# Neural-network predictions (not calculations)

* SrMn2OS2 (space group Pmmn): ML-r²SCAN shifted to the HSE06 gap refractive index for 589 nm light polarised parallel to the c-axis 2.3
* lead bromide iodide (space group Pnma): ML-r²SCAN shifted to the HSE06 gap with spin–orbit coupling refractive index for 589 nm light polarised parallel to the c-axis 3.0
* KLaEu2In2I12 (space group P21/c): ML-r²SCAN+rVV10 shifted to the HSE06 gap refractive index for 589 nm light polarised parallel to the c-axis 2.1
* MgBi4Ti4O15 (space group I4/mmm): ML-r²SCAN shifted to the HSE06 gap refractive index for 589 nm light polarised parallel to the c-axis 2.5
* Bi5Al3Cl12 (space group P-3m1): ML-r²SCAN+rVV10 shifted to the HSE06 gap refractive index for 589 nm light polarised parallel to the c-axis 2.5
* C6H13ClN2 (space group Cmc21): ML-r²SCAN+rVV10 shifted to the HSE06 gap refractive index for 589 nm light polarised parallel to the c-axis 1.6
* NaScSiO4 (space group Pnma): ML-r²SCAN shifted to the HSE06 gap refractive index for 589 nm light polarised parallel to the c-axis 1.7
* CsNaCd2As2 (space group P4mm): ML-r²SCAN+rVV10 shifted to the HSE06 gap refractive index for 589 nm light polarised parallel to the c-axis 3.5
* K2AuO2 (space group I4/mmm): ML-r²SCAN shifted to the HSE06 gap refractive index for 589 nm light polarised parallel to the c-axis 1.9
* USF4 (space group R3m): ML-r²SCAN shifted to the HSE06 gap with spin–orbit coupling refractive index for 589 nm light polarised parallel to the c-axis 2.0
* MgSiO3 (space group Pbca): ML-r²SCAN shifted to the HSE06 gap refractive index for 589 nm light polarised parallel to the c-axis 1.6
* ErYS3 (space group Pnma): ML-r²SCAN shifted to the HSE06 gap refractive index for 589 nm light polarised parallel to the c-axis 2.7
* NaAgPaSe3 (space group Cmcm): ML-r²SCAN+rVV10 shifted to the HSE06 gap refractive index for 589 nm light polarised parallel to the c-axis 2.7
* (NH4)2VO(P2O7) (space group P4bm): ML-r²SCAN+U+rVV10 shifted to the HSE06 gap refractive index for 589 nm light polarised parallel to the c-axis 1.7
* Sc3InSe6 (space group Cmc21): ML-r²SCAN+rVV10 shifted to the HSE06 gap refractive index for 589 nm light polarised parallel to the c-axis 3.4
* K2Cd(TiO3)2 (space group R-3m): ML-r²SCAN shifted to the HSE06 gap refractive index for 589 nm light polarised parallel to the c-axis 1.9